Formula  Space group  Method  α_dir(589 nm) [per μm]
monoclinic K2 O7 Te2  #12  ML-r2SCAN shifted to the HSE06 gap  0
triclinic C16H12Br2O5  #2  ML-r2SCAN+rVV10 shifted to the HSE06 gap  0
C12H19BiBr2N2  P-1  ML-r2SCAN shifted to the HSE06 gap + spin-orbit coupling  0
monoclinic Cl6 Lu1 Na2 Rb1  #5  ML-r2SCAN+rVV10 shifted to the HSE06 gap  0
Ca2Mg2AsClO4F4  P-1  ML-r2SCAN shifted to the HSE06 gap  0
monoclinic Cd2 Cs2 Pb1 Se4  #12  ML-r2SCAN+rVV10 shifted to the HSE06 gap  0
triclinic C14H28VN2O12S2  #2  ML-r2SCAN+rVV10 shifted to the HSE06 gap  0
orthorhombic Cu1 Li1 Mn3 Te4  #33  ML-r2SCAN shifted to the HSE06 gap  0